Machine-learning estimates, not calculations

Crystal  Functional  Remark  Work of separation [J/m²]
PdSi (101) on a TlInSe2 (100) substrate  surrogate r2SCAN+rVV10  this method failed a lab check: work of separation  0.74